Machine-learning estimates for real and hypothetical materials (not first-principles results).

| Crystal | Symmetry | Method | Bulk elastic modulus [GPa] |
|---|---|---|---|
| CuMn$_4$Mg$_3$O$_{16}$ | P$\bar{4}$m2 | ML-r²SCAN+U | 117 |